{"compound": "AsLuOZn", "space_group": "P4/nmm", "system": "V_O^0, O-rich", "method": "ML-r2SCAN", "ΔEf [eV]": 6.69}
{"compound": "orthorhombic CaZrO3(100)/2H-AgAlO2(10-10) interface", "method": "ML-r2SCAN+rVV10 with HSE06 band edges", "hole barrier from CaZrO3 into AgAlO2 [eV]": -1.26}
{"compound": "a-Hf0.6P0.4O1.6N0.4/GaN gate stack", "method": "ML-r2SCAN with hybrid band edges", "remark": "a learned potential made the glass; this method failed a lab check", "conduction band discontinuity (barrier for electrons) [eV]": 2.50}
{"compound": "MnNb6Zn2Mo2C2", "space_group": "P3m1", "method": "ML-r2SCAN", "predicted E_gap [eV]": 0.00}
{"compound": "YIn5N6", "space_group": "R32", "method": "ML-r2SCAN and r2SCAN+rVV10", "static relative permittivity": 21.2}
{"compound": "Bi2CaCs2Mg", "space_group": "P-4m2", "system": "V_Bi", "method": "ML-DD-RSH-CAM", "remark": "further charges may be stable", "(+/0) level relative to the valence band maximum [eV]": 1.39}
{"compound": "BiBr6Rb2Tl", "space_group": "P2_1/c", "method": "ML-r2SCAN+rVV10", "predicted E_gap [eV]": 2.36}
{"compound": "Tl(0001) on NaCl(001) (rock salt structure)", "method": "ML-r2SCAN+rVV10", "remark": "this method failed a lab check", "interface separation energy [J/m2]": 0.26}
{"compound": "PtSn on GaN(0001)", "method": "ML-r2SCAN", "interface energy E_int [J/m2]": 1.64}
{"compound": "FMo3O11V", "space_group": "P3", "method": "ML-HSE06", "high-frequency dielectric constant": 4.52}
{"compound": "Hf2Pt", "space_group": "I4/mmm", "method": "ML-r2SCAN, quasi-harmonic to first order", "average linear CTE at 300 K (r2SCAN) [ppm/K]": 8.3}
{"compound": "S-Se-Ge glass (38 at.% Se and 16 at.% Ge, balance S)", "method": "ML-r2SCAN", "remark": "a learned potential made the glass", "static dielectric constant": 6.17}
{"compound": "BiErO3", "space_group": "C2/c", "method": "ML-r2SCAN", "mh [mₑ]": 4.7}
{"compound": "C2OS3Y6", "space_group": "C2/m", "method": "ML-r2SCAN", "bulk modulus B0 [GPa]": 112}
{"compound": "tetragonal Nb3B2(111)/hexagonal BN(0001) interface", "method": "ML-r2SCAN+rVV10", "remark": "this method failed a lab check", "work of separation per unit area [J/m2]": 0.62}
{"compound": "BiLu0.25Al0.75O3/AgNbO3 grown on SrTiO3(001)", "method": "an ML model of a dielectric-dependent hybrid + spin-orbit coupling", "remark": "this method failed a lab check", "electron barrier from BiAl0.75Lu0.25O3 into AgNbO3 [eV]": -0.71}
{"compound": "AgHf2S3ScSe3", "space_group": "P2_1/c", "method": "ML-r2SCAN+rVV10", "mh [mₑ]": 0.58}
{"compound": "amorphous Ge27Sn17Te46S10", "method": "ML-r2SCAN+rVV10", "remark": "a learned potential made the glass", "modulus of elasticity [GPa]": 26.4}
{"compound": "AlFeO5Ta(1 0 0)", "space_group": "P2_1/c", "system": "from the bulk band edges", "method": "ML-r2SCAN+U", "valence band maximum below the vacuum level [eV]": 5.53}
{"compound": "Al2Se4Zn", "space_group": "Fd-3m", "system": "Mg_Al", "method": "ML-r2SCAN with HSE06 band edges", "remark": "further charges may be stable", "acceptor ionization energy (0/−) [eV]": 0.18}
{"compound": "TiPdGe on β-Ga2O3(100)", "method": "ML-r2SCAN with HSE06 band edges", "remark": "this method failed a lab check", "electron barrier height [eV]": 0.20}
{"compound": "2L-NiC2N2Se2", "method": "ML-r2SCAN+rVV10", "remark": "this method failed a lab check", "separation energy per unit area [J/m2]": 0.231}
{"compound": "Pt(111)/PbF2(110) (fluorite structure)", "method": "ML-r2SCAN+rVV10 with HSE06 band edges", "electron barrier height [eV]": 3.34}